Machine-learning estimates, not calculations

Fm-3m palladium(110) deposited on P6/mmm hafnium diboride (0001); surrogate r2SCAN+rVV10; W_sep: 5.8 J/m2
P6₃/mmc thallium(10-10) deposited on Ibam silicon disulfide (110); surrogate r2SCAN+rVV10 (remark: this method failed a lab check: work of separation); W_sep: 0.3 J/m2
P21/c Ba2TiO4(001) on C2/c BiVO4(110); surrogate r2SCAN+rVV10; W_sep: 0.9 J/m2
P4mm barium titanate (100) deposited on I4/mmm Sr₃Ti₂O₇(001); surrogate r2SCAN+rVV10; W_sep: 2.9 J/m2
P6₃/mcm Zr₅Ge₃(0001) deposited on P6₃mc cadmium bromide (0001) [4H polytype]; surrogate r2SCAN+rVV10 (remark: this method failed a lab check: work of separation); W_sep: 1 J/m2
P-3m1 Co₂AlSi₂(0001) deposited on I4/m Ti₄O₅(101); surrogate r2SCAN+rVV10; W_sep: 3.7 J/m2
P63/mmc Ta2GaC(0001) on I4/mcm CoSn2(100); surrogate r2SCAN+rVV10; W_sep: 3.2 J/m2
rhodium(111) in contact with iridium monosilicide (011); surrogate r2SCAN+rVV10 (remark: this method has passed no lab check, and failed one on pairs that react); W_sep: 4 J/m2